According to ML-r²SCAN, PtVPd$_{14}$ in P4/mmm, #123 has a highest plasma frequency of 4.56 eV.

At the ML-r²SCAN level, YAg3F7 in Cm shows a highest plasma frequency of 0.64 eV.

According to ML-r²SCAN, Sc2MnGa3 in Cmmm has a highest plasma frequency of 3.18 eV.

According to ML-r²SCAN, Ti$_{3}$WAl in C2/m, #12 has a highest plasma frequency of 2.50 eV.

According to ML-r²SCAN, Y$_{2}$Rh$_{5}$Ni$_{12}$ in R$\bar{3}$m, #166 has a highest plasma frequency of 3.28 eV.

According to ML-r²SCAN, Cu$_{4}$Ni$_{2}$Al in I4/mmm, #139 has a highest plasma frequency of 5.90 eV.

According to ML-r²SCAN, La$_{4}$Rh$_{2}$Ir in Fdd2, #43 has a highest plasma frequency of 2.33 eV.

At the ML-r²SCAN level, Hf$_{8}$GeSn$_{7}$ in P$\bar{1}$, #2 shows a highest plasma frequency of 2.48 eV.